Surrogate-model predictions

compound & theory & remark & interface separation energy [J m-2] \\
\hline
film of tetragonal PdHg (110) on hexagonal LaSeF (0001) & estimated r²SCAN+rVV10 & this method failed a lab check: work of separation & 1 \\
film of cubic SrTiO$_{3}$ (110) on cubic CsH (110) & estimated r²SCAN+rVV10 & - & 0.8 \\
film of hexagonal Os (0001) on trigonal La$_{2}$O$_{3}$ (0001) & estimated r²SCAN+rVV10 & this method failed a lab check: work of separation & 1.2 \\
film of orthorhombic CaAg (010) on TiSi$_{2}$ (021) (Cmcm) & estimated r²SCAN+rVV10 & - & 1.8 \\
film of cubic NiSi$_{2}$ (110) on cubic KMgH$_{3}$ (100) & estimated r²SCAN+rVV10 & this method failed a lab check: work of separation & 0.6 \\
film of cubic YSe (100) on tetragonal Ta$_{2}$B (001) & estimated r²SCAN+rVV10 & - & 2.1 \\
film of rhombohedral Pt$_{2}$Te$_{3}$ (0001) on orthorhombic YGe$_{3}$ (010) & estimated r²SCAN+rVV10 & - & 1.5 \\
film of cubic NiAl (110) on cubic InP (111)B & estimated r²SCAN+rVV10 & this method failed a lab check: work of separation & 1.8 \\